# A fitted model's guesses for real and hypothetical materials (not simulated directly)

compound & space group & case & theory & remark & formation energy with Fermi level in mid gap [eV] \\
\hline
YNbO4 & I41/a & Mg on Y's site, in the growth that favours it most & ML-r²SCAN with HSE06 band edges & further charges may be stable & 0.6 \\
Sn$_{2}$P$_{2}$Se$_{6}$ & No. 14 & I on the Se site, at the allowed chemical potentials that minimize its formation energy & ML-r²SCAN+rVV10 with HSE06 band edges & further charges may be stable & 1.5 \\